A fitted model's guesses (not simulated directly)

We ran ML-r²SCAN on intermetallic Sc4Pt3Au (No. 6) and found that its bulk modulus is 127 GPa.

When the ruthenium aluminum arsenide Ru6Al5As (No. 71) is calculated with ML-r²SCAN, the bulk modulus is 227 GPa.